Estimates, from a fitted model

# ML-estimated modulus of rigidity [gigapascals]; ML-estimated atomic volume Ω [Å³]
P0.99Sb0.01 (Cmce) 21.7 19.60
Cr0.98Ti0.02 116 12.03
Y2GaGe9 40.9 19.66
K0.97As0.03Sb 7.5 38.1
Zn0.7Ba0.3F2 29.8 13.39
Cs3Ga0.9Gd0.1F6 12.2 21.7
GeBi 21.1 26.9
Dy4RbS10Tc 28.3 22.5